Output of a DFT surrogate for possibly hypothetical materials (not first-principles results):

Within ML-r²SCAN+U, Mg$_{4}$MnHfO$_{8}$ in P1, #1 is found to have a largest atomic moment of 2.64 μB.

Ga5NbRu4 in P4/mmm was studied in ML-DFT (r2SCAN), where its interband ε2 (2 eV) equals 15.5.

Within ML-r²SCAN+rVV10, GaGeSbSe in P3m1, #156 (300 K) is found to have a frequency below which heat is carried (50%) of 45.6 cm-1.

Co$_{2}$Ni$_{6}$Cu$_{2}$H$_{5}$ in R-3m, #166 was studied in ML-DFT (r2SCAN), where its size of the spin polarisation at Fermi level equals 0.9 %.

SrPtF$_{6}$ in R-3m, #166 was studied in ML-DFT (r2SCAN), where its r2SCAN gap without the coupling equals 2.97 eV.

Ta3NbC2As2 in P3m1 was studied in ML-DFT (r2SCAN), where its interband ε2 (1.25 eV) equals 30.2.

Within ML-DFT (r2SCAN), Mo$_{4}$AuGaN$_{2}$ in P-6m2, #187 is found to have a reflectance (650 nm) of 59.0 %.

Within ML-r²SCAN shifted to the HSE06 gap, Dy2Al2TeSeS6O6 in P-3 is found to have a direct absorption at 589 nm of 0.1 per μm.